The following values are all machine-learning estimates of the named functional's results, rather than calculations or measurements. Some random noise has been added.

We consider Al at an interstitial site at the plane of contact between Ti2Ga3 and Si(001) (remark: an idealized interface), for which the ML-estimated DFT-r2SCAN interfacial segregation energy is -2.54 eV.
The ML-estimated DFT-r2SCAN prediction for the relaxed work of adhesion of Pd(001)/fluorite-type CdF2(111) with N at 1/2 monolayer coverage between film and substrate (remark: not checked against measurements) is about 0.37 J m-2.
If you need the full dissociation energy (cost of separating the cluster into a vacancy and individual dopants, all neutral) for a cluster of two B and one Ga substituted next to a vacancy in α-Ge, ML-estimated DFT-HSE06 gives 0.3 eV.
We report the ML-estimated DFT-r2SCAN segregation energy (minimum dopant energy over interface sites minus its energy within the semiconductor) for C substituting for Si where Na meets SiGe(110) (remark: an idealized interface) as -0.6 eV.
Our ML-estimated DFT-r2SCAN estimate of the interfacial segregation energy (energy at the preferred interface site, taking the semiconductor interior as zero) for the Mo3Ge (A15)/Ge(110) heterointerface hosting the Ta interstitial (remark: an idealized interface) is -3.33 eV.
In this work, the interfacial segregation energy for interstitial N sitting between the amorphous Ga2O3 film and the Si(001) surface (remark: an idealized interface; a learned potential made the glass) at the ML-estimated DFT-r2SCAN level is about -2.4 eV.
Question: For an extra Ti atom between lattice sites located at the Si(001)/La5Si3 boundary (remark: an idealized interface), what is the best-site segregation energy (interface minus semiconductor interior) in ML-estimated DFT-r2SCAN? Answer: -1.4 eV.
Note on the YRh/Si(001) interface with a single Al interstitial (remark: an idealized interface): dopant segregation energy (positive if the dopant prefers the semiconductor interior to every interface site) with ML-estimated DFT-r2SCAN is -3.0 eV.
